Predictions of a model fitted to DFT for possibly hypothetical materials:

crystal & space group & case & theory & remark & result \\
\hline
ThRu5Se8 & F-43m, No. 216 & - & ML-r2SCAN meta-GGA & - & plasma frequency 1.01 eV \\
HfOs deposited on InGaAs2 (110) & - & - & ML-r²SCAN with HSE06 band edges & this method failed a lab check & electron Schottky barrier -0.22 eV \\
YScO3 (001) (Pnma)/KBr (100) (Fm-3m) heterointerface, fit 2 & - & - & ML-r²SCAN+rVV10 with HSE06 band edges & - & valence band discontinuity ΔE_v (positive if higher in YScO3) 1.01 eV \\
RbTcNi8O11 & P-1, No. 2 & (011)-oriented surface, from the bulk band edges & ML-HSE06 hybrid DFT & - & valence band maximum below the vacuum level 4.26 eV \\
CoRuIn6 & Cmmm & (110) surface & an ML model of the study of adsorption in HSE06 (starting from r²SCAN's structures) & - & hybrid-DFT (HSE06) adsorption energy for *S -1.19 eV \\
Al0.875Ga0.125As0.75P0.25/In0.3125Al0.375Ga0.3125As interface on Zn0.4375Mg0.5625S0.6875Te0.3125(110) & - & - & ML-HSE06 with spin–orbit coupling & this method failed a lab check & valence band discontinuity ΔE_v (positive if higher in Al0.875Ga0.125As0.75P0.25) -0.33 eV \\
Pt13Mo2 & P-1, No. 2 & - & ML-r2SCAN meta-GGA & - & predicted band-gap energy 0.00 eV \\
Bi2MoMnO & P4/mmm, No. 123 & - & ML-r2SCAN meta-GGA & - & B_0 91 GPa \\
MoSi2N4 monolayer in contact with NbS2 & - & - & ML-r²SCAN+rVV10 with HSE06 band edges & this method failed a lab check & electron Schottky barrier 2.00 eV \\
KCr(SeO4)2 & C2/m, No. 12 & - & ML-evGW0 & - & predicted band-gap energy 5.71 eV \\
Cd on amorphous HfSiO4 & - & - & ML-r2SCAN meta-GGA & a learned potential made the glass & work of separation with slabs frozen at the interface geometry 0.28 J m-2 \\
Zn0.5Cd0.5Se/Al0.875Ga0.125As0.75Sb0.25 interface on In0.25Ga0.75As(001) & - & - & ML-HSE06 with spin–orbit coupling & this method failed a lab check & conduction band discontinuity ΔE_c (positive if higher in Al0.875Ga0.125As0.75Sb0.25) 0.71 eV \\
GaAs/In0.0625Al0.9375As0.5P0.5 interface on Al0.75Ga0.25As(001) & - & - & ML-HSE06 with spin–orbit coupling & this method failed a lab check & valence band discontinuity ΔE_v (positive if higher in GaAs) 0.71 eV \\
Cu3NiO4 & P4/mmm & (101) surface, from the bulk band edges & ML-r²SCAN+rVV10 & - & valence band maximum below the vacuum level 4.99 eV \\
monolayer WSe2 on VN(100) & - & - & ML-r²SCAN+rVV10 with HSE06 band edges & this method failed a lab check & electron Schottky barrier 0.43 eV \\
Ba9Nd2S12 & C2/m, No. 12 & (110)-oriented surface, from the bulk band edges & ML-HSE06 hybrid DFT & 4f levels left out & valence band maximum below the vacuum level 5.06 eV \\
Ni (001) on MgAl2O4 (001) & - & - & ML-r²SCAN+rVV10 with HSE06 band edges & - & electron Schottky barrier 3.18 eV \\
Mo8P5 deposited on β-Ga2O3 (-201) & - & - & ML-r2SCAN meta-GGA & - & interfacial energy σ 1.24 J m-2 \\
Ba2CuTe3 & P-4m2 & - & ML-HSE06 hybrid DFT & - & predicted band-gap energy 0.00 eV \\
amorphous Nb28Se72 & - & - & ML-r²SCAN+rVV10 & a learned potential made the glass & energy of formation ΔE_f -0.62 eV/atom \\
glassy GeO2-Al2O3-SiO2-B2O3 (molar ratio 48.8:21.9:26.2:3.1) & - & - & ML-r²SCAN+rVV10 & a learned potential made the glass & density 3.18 g/cc \\
In0.4375Ga0.5625As0.4375Sb0.5625/Al0.0625Ga0.9375Sb interface on GaSb(001) & - & - & ML-HSE06 with spin–orbit coupling & this method failed a lab check & valence band discontinuity ΔE_v (positive if higher in In0.4375Ga0.5625As0.4375Sb0.5625) -0.15 eV \\
Ba4Pt3Ga & Pmm2, No. 25 & (111)-oriented surface & ML-r2SCAN meta-GGA & - & r2SCAN-calculated fluorine adsorption energy ΔE_F -2.67 eV \\
Zr & P63/mmc, No. 194 & dilute Al impurity & ML-r2SCAN meta-GGA & - & enthalpy of solution from the pure element -0.83 eV \\